Surrogate-model predictions

{"formula": "wurtzite CuI(0001)B/GaSb(111)A junction", "xc": "ML-estimated r²SCAN+rVV10", "work of separation [J/m²]": 0.89}
{"formula": "Sr2Nb5O9(001)/YSb(100) junction", "xc": "ML-estimated r²SCAN+rVV10", "work of separation [J/m²]": 0.88}
{"formula": "WC(11-20)/YPt3(100) junction", "xc": "ML-estimated r²SCAN+rVV10", "work of separation [J/m²]": 4.47}
{"formula": "Co2FeGa(111)/SrY2O4(100) junction", "xc": "ML-estimated r²SCAN+rVV10", "remark": "this method failed a lab check: work of separation", "work of separation [J/m²]": 1.33}
{"formula": "Pt2Ge3(201)/PrH2(111) junction", "xc": "ML-estimated r²SCAN+rVV10", "work of separation [J/m²]": 1.95}
{"formula": "Co2MnSi(111)/TaSi2(0001) junction", "xc": "ML-estimated r²SCAN+rVV10", "work of separation [J/m²]": 4.46}
{"formula": "Pm-3m PaIr3(110) on Pnnm PtO2(100)", "xc": "ML-estimated r²SCAN+rVV10", "remark": "this method failed a lab check: work of separation", "work of separation [J/m²]": 4.55}
{"formula": "RbTbS2(10-14)/trigonal GeO2(10-10) junction", "xc": "ML-estimated r²SCAN+rVV10", "work of separation [J/m²]": 1.32}
{"formula": "Fm-3m NbN(100) on Fm-3m Ni(111)", "xc": "ML-estimated r²SCAN+rVV10", "work of separation [J/m²]": 3.05}
{"formula": "TiB(001)/Ag2BaSnS4(001) junction", "xc": "ML-estimated r²SCAN+rVV10", "remark": "this method failed a lab check: work of separation", "work of separation [J/m²]": 2.57}
{"formula": "Nb(110)/LaSeF(10-10) junction", "xc": "ML-estimated r²SCAN+rVV10", "remark": "this method failed a lab check: work of separation", "work of separation [J/m²]": 0.79}
{"formula": "Nb(110)–Zr-ended SrZrO3(101) (orthorhombic perovskite type) interface", "xc": "ML-estimated r²SCAN+rVV10", "remark": "this method failed a lab check: a work of adhesion's change between two substrates", "work of separation [J/m²]": 1.79}
{"formula": "Pd3Sn(100)/RuO2(110) junction", "xc": "ML-estimated r²SCAN+rVV10", "work of separation [J/m²]": 1.86}
{"formula": "TiTe2(0001)/TbMg(100) junction", "xc": "ML-estimated r²SCAN+rVV10", "work of separation [J/m²]": 2.06}
{"formula": "BaAg2(011)/LuRh2(111) junction", "xc": "ML-estimated r²SCAN+rVV10", "work of separation [J/m²]": 2.32}
{"formula": "Immm Rb2PtS2(011) on I4/mmm Pr2O2Te(101)", "xc": "ML-estimated r²SCAN+rVV10", "work of separation [J/m²]": 0.6}